formula & space group & method & electron-phonon resistivity at 300 K [micro-ohm cm] \\
\hline
MnNiGa₅ & P3̄1m, no. 162 & ML-DFT (r2SCAN) & 28.6 \\
Tb₅S₆ & C2/m, no. 12 & ML-DFT (r2SCAN) & 26.0 \\
Y₂Pd₂Ga & Immm, no. 71 & ML-DFT (r2SCAN) & 35.6 \\
Ti2P & Pnnm & ML-DFT-PBEsol & 60 \\
ScNb₂FeGe₃Te₇ & Pccm, no. 49 & ML-DFT-PBEsol & 96 \\
Sc₁₆Ni₂Sn₄Ru & Immm, no. 71 & ML-DFT (r2SCAN) & 179 \\
MnRh3Sb4 & P63/mmc & ML-DFT (r2SCAN) & 34.7 \\
UMg₂Si₂ & I4/mmm, no. 139 & ML-DFT-PBEsol & 53 \\
IrRh₇ & P6̄m2, no. 187 & ML-DFT (r2SCAN) & 8.9 \\
Ag₂GaTe₃ & Cc, no. 9 & ML-DFT (r2SCAN) & 74 \\
MgCuSb & F4̄3m, no. 216 & ML-DFT (r2SCAN) & 22.4 \\
Hf₃Sc₁₇Te₁₄N₄ & Fm3̄m, no. 225 & ML-DFT (r2SCAN) & 137 \\
Sr3In2Sn9 & Immm & ML-DFT (r2SCAN) & 52 \\
Nb₂Cu₂SiGe & Cmm2, no. 35 & ML-DFT-PBEsol & 32.8 \\
Ti₁₀GeAsC₃N & Cmmm, no. 65 & ML-DFT-PBEsol & 52 \\
NiSi & Pnma & ML-DFT (r2SCAN) & 9.1 \\
LiY₂Hf & Pbcm, no. 57 & ML-DFT (r2SCAN) & 141 \\
Ca₃Ni₄Zn₄ & I4̄3m, no. 217 & ML-DFT (r2SCAN) & 25.1 \\
Ca₁₂AlCu₆Pd₁₄ & P4mm, no. 99 & ML-DFT (r2SCAN) & 9.8 \\
Ba₃ZnPd₂S₂ & Cmcm, no. 63 & ML-DFT (r2SCAN) & 75 \\
Ca₃Ti₆Cr₁₂B₄S₂₈ & R3̄m, no. 166 & ML-DFT-PBEsol & 227 \\
TiV₃Ni₄GeC₂ & I4mm, no. 107 & ML-DFT (r2SCAN) & 81 \\
La2Ni2Pt3 & I4/mmm & ML-DFT (r2SCAN) & 33.7 \\
Sr₂Rh₃Sn₅ & Cmcm, no. 63 & ML-DFT-PBEsol & 44.8 \\
CoPd₇ & I4/mmm, no. 139 & ML-DFT-PBEsol & 6.3 \\
NdCu2Sn2 & C2/m & ML-DFT (r2SCAN) & 17.9 \\
Sc₄GaN₂ & Cmcm, no. 63 & ML-DFT (r2SCAN) & 42.4 \\
FeGa2Sn & I-4 & ML-DFT (r2SCAN) & 92 \\
Co3Ge2 & Pnma & ML-DFT (r2SCAN) & 46.1 \\
Nb₃ZnN & Cmcm, no. 63 & ML-PBEsol+SOC & 61 \\
Al3Sb2 & Cmcm & ML-PBEsol+SOC & 23.6 \\
LaRh₂B₂N & I4/mmm, no. 139 & ML-DFT (r2SCAN) & 15.7 \\